Machine-learning estimates, not calculations

| compound | space group | system | functional | remark | result |
|---|---|---|---|---|---|
| wurtzite AlN | - | oxygen substitutional on nitrogen neighboring a tin substitutional on aluminum | ML-predicted HSE06 | shallow levels aren't counted | (0/2-) thermodynamic transition level above the valence band edge 5.26 eV |
| o-HfO2 | Pca21, orthorhombic | nickel substitutional on hafnium neighboring a silicon substitutional on hafnium | ML-predicted HSE06 | shallow levels aren't counted | (2+/1+) thermodynamic transition level above the valence band edge 0.55 eV |
| tetragonal GeO2 | - | titanium substitutional on germanium neighboring an yttrium substitutional on germanium | ML-HSE06 | shallow levels aren't counted | (1+/0) thermodynamic transition level above the valence band edge 0.3 eV |
| MgO | Fm-3m | Sc on Mg's site next to Zr on Mg's site | estimated HSE06 | shallow levels aren't counted | (3+/2+) thermodynamic transition level above the valence band edge 4.22 eV |
| 4H-CSi | - | nitrogen substitutional on silicon neighboring the chromium interstitial | ML-HSE06 | shallow levels aren't counted | (0/1-) thermodynamic transition level above the valence band edge 2.72 eV |
| hexagonal GaN | - | indium substitutional on gallium neighboring a molybdenum substitutional on gallium | estimated HSE06 | shallow levels aren't counted | (2+/1+) thermodynamic transition level above the valence band edge 1.54 eV |
| theta-Al2O3 | - | germanium substitutional on aluminum neighboring the chromium interstitial | ML-estimated HSE06 | shallow levels aren't counted | (4+/3+) thermodynamic transition level above the valence band edge 0.57 eV |
| HfO4Zr | Pc, monoclinic | aluminum substitutional on hafnium neighboring an oxygen vacancy, an ordered alloy | surrogate HSE06 | shallow levels aren't counted | (1+/0) thermodynamic transition level above the valence band edge 4.22 eV |
| cubic CeO2 | - | germanium substitutional on cerium neighboring a titanium substitutional on cerium | estimated HSE06 | shallow levels aren't counted | (2-/3-) thermodynamic transition level above the valence band edge 3.39 eV |
| β-Ga2O3 | C2/m, monoclinic | iron substitutional on gallium neighboring the chromium interstitial | estimated HSE06 | shallow levels aren't counted | (1+/0) thermodynamic transition level above the valence band edge 3.42 eV |
| h-BN | P63/mmc, hexagonal | arsenic substitutional on boron neighboring the cobalt interstitial | ML-estimated HSE06 | shallow levels aren't counted | (1+/0) thermodynamic transition level above the valence band edge 3.58 eV |
| β-N4Si3 | - | magnesium substitutional on silicon neighboring the iron interstitial | ML-HSE06 | shallow levels aren't counted | (1+/0) thermodynamic transition level above the valence band edge 0.88 eV |
| C | Fd-3m | Ga on C's site next to Si on C's site | surrogate HSE06 | shallow levels aren't counted | (0/1-) thermodynamic transition level above the valence band edge 2.72 eV |
| cubic O3Y2 | - | aluminum substitutional on yttrium neighboring a lanthanum substitutional on yttrium | ML-HSE06 | shallow levels aren't counted | (0/1-) thermodynamic transition level above the valence band edge 5.34 eV |
| molybdenite (MoS2) | P63/mmc, hexagonal | lanthanum substitutional on molybdenum neighboring a tantalum substitutional on molybdenum | estimated HSE06 | shallow levels aren't counted | (0/1-) thermodynamic transition level above the valence band edge 0.45 eV |
| α-quartz O2Si | - | silicon-on-oxygen antisite neighboring the fluorine interstitial | ML-HSE06 | shallow levels aren't counted | (1-/3-) thermodynamic transition level above the valence band edge 6.39 eV |
| ZB InP | - | chlorine substitutional on phosphorus neighboring an oxygen substitutional on phosphorus | surrogate HSE06 | shallow levels aren't counted | (1+/0) thermodynamic transition level above the valence band edge 1.33 eV |